Estimates, from a fitted model

# ML-estimated room-temperature thermal conductivity [W/(m K)]; ML-estimated highest phonon frequency [THz]; ML-estimated formation enthalpy [eV/atom]; ML-estimated Debye temperature [K]; ML-estimated bulk modulus [GPa]
Ca2.55Dy1.45Bi3 = 1.41 5.53 -0.99 187 44.2
Zr0.8Ti0.2CoSb = 11.6 8.09 -0.76 394 133
Sb2O2Se = 1.49 14.4 -1.03 251 53
GaSn (space group Fm-3m) = 45.3 4.04 -0.02 195 50
As0.54P0.46 = 11.8 11.9 -0.03 257 30.8
Sm2Hf2O7 = 1.96 23.0 -3.84 459 175
KSrF3 = 3.16 10.2 -3.69 336 43.7
NdCo10W2 = 10.4 9.65 -0.05 358 181
Sr0.999La0.001F2.001 (space group Fm-3m) = 7.5 8.35 -4.23 382 70
MoRuAs = 5.5 9.52 -0.28 366 224
Tl3Te3As (space group R3m) = 0.374 5.69 -0.22 97.2 18.1
Zn0.24Be0.76Se = 16.4 16.2 -0.91 392 81
Ca4ErLa3O10 (space group Cm) = 1.41 18.7 -3.55 425 114
KYCl4 = 1.40 8.15 -2.52 199 19.2
PrFeCu4 = 13.6 7.56 -0.09 270 101
BaH4SO6 (space group C2/c) = 1.14 87.5 -1.75 291 34.0